At the ML-r2SCAN+rVV10 level, orthorhombic LaAsSe (Pnma) (remark: without LO-TO splitting) shows a top optical phonon of 211 cm⁻¹.
According to ML-r2SCAN+rVV10, trigonal Mg2BaN2 (P-3m1) (remark: without LO-TO splitting) has a top optical phonon of 496 cm⁻¹.
According to ML-DFT (r2SCAN), AuZnP (Pnma) (remark: without LO-TO splitting) has a top optical phonon of 359 cm⁻¹.
At the ML-DFT (r2SCAN) level, monoclinic Sn10Cd10Zn6Sb9N5 (C2) (remark: without LO-TO splitting) shows a top optical phonon of 571 cm⁻¹.